InGaAs (In content 6.25%)/InGaP (In content 31.25%) heterojunction on a (001) GaAs substrate by ML-HSE06 with spin–orbit coupling => estimated second layer's gap 1.96 eV
monoclinic Sr10Mg2Pb3O15 (C2/c), interstitial H atom by ML-DD-RSH-CAM (remark: further charges may be stable) => transition level below conduction band (0/-1) 1.09 eV